| crystal | space group | case | functional | avg. m_h* at the HSE06 level [m0] |
|---|---|---|---|---|
| Ag2Ga2Si3P4S4 | P-4 | carriers: holes | ML-HSE06 with spin-orbit coupling where it matters, averaged at 300 K, over all directions | 0.98 |